{"formula": "BaCaO₂", "sg": "#6", "case": "at T = 300 K", "xc": "ML-r²SCAN+rVV10", "four phonon percent of heat carrying phonons scattering": 9.0}
{"formula": "Mg₃BeZn₄Te₈", "sg": "#38", "case": "at T = 300 K", "xc": "ML-r²SCAN+rVV10", "four phonon percent of heat carrying phonons scattering": 16.1}
{"formula": "SrTmMnTaO₆", "sg": "#7", "case": "at T = 300 K", "xc": "ML-r²SCAN+U", "four phonon percent of heat carrying phonons scattering": 7.5}
{"formula": "HoGaO3", "sg": "Pnma", "case": "at 300 K", "xc": "ML-r²SCAN", "four phonon percent of heat carrying phonons scattering": 6.9}